Neural-network predictions for materials that may not exist (not first-principles results).

When hexagonal Ce-Pt-In compound CePtIn [P-62m] is calculated with ML-DFT-r2SCAN, the heat of formation is -1.1 eV/atom.

When an amorphous SiO2–HfO2 dielectric stack incorporating a layer of Sc–Lu–O with cation fractions of 75% Sc and 25% Lu is calculated with ML-DFT-r2SCAN (remark: a learned potential made the glass; this method failed a lab check; the HfO2 is largely crystalline), the threshold voltage shift is -0.15 V.

We ran ML-DFT-r2SCAN on a-GeSiTe (atomic ratio Ge:Si:Te = 25:26:49) (remark: a learned potential made the glass) and found that its dielectric constant κ (static) is 17.

We ran ML-r²SCAN+rVV10 on Nb3S4(10-10) deposited on Si(111), fit 2 (remark: this method failed a lab check) and found that its work of separation per unit area is 1.8 J m⁻².

We ran ML-r²SCAN with HSE06 band edges on Si(111) with a WRh3 overlayer (remark: this method failed a lab check) and found that its Schottky barrier Φn is 0.6 eV.

When NiFeB metallic glass (atomic ratio Ni:Fe:B = 55:36:9) is calculated with ML-DFT-r2SCAN (remark: a learned potential made the glass; the modulus is about 15% above a fully relaxed glass's), the Young's modulus is 135 GPa.

When the tetragonal zirconia-type HfO2(101)/TiAl(101) interface is calculated with ML-r²SCAN+rVV10 with HSE06 band edges, the Schottky barrier Φn is 1.8 eV.

When vacancy-mediated oxygen self-diffusion in tetragonal ordered Ba1.5Sr0.5CoSbO6 [P42/mnm] (ion charge: -2, path: the easiest) is calculated with ML-HSE06 on a learned potential's paths, the diffusion barrier is 0.8 eV.

When interstitial H in CaO2 [C2/c] is calculated with ML-r²SCAN with HSE06 band edges (remark: further charges may be stable), the E(+1/0) - E_VBM is 1.2 eV.

We ran ML-HSE06 + spin-orbit coupling on the interface of Al0.5625Ga0.4375As0.4375Sb0.5625 with AlSb, (001) orientation, at the in-plane lattice constant of InAs (remark: this method failed a lab check) and found that its valence band offset Ev(Al0.5625Ga0.4375As0.4375Sb0.5625) − Ev(AlSb) is 0.0 eV.

When triclinic yttrium scandium zirconium oxide (YScZrO5) [P1] is calculated with ML-DFT-r2SCAN, the valence-band hole effective mass is 4 m₀.

When monoclinic ordered Li0.5Cs0.5NiVO4 [P21/m] is calculated with ML-r²SCAN+rVV10, the incompressibility is 80 GPa.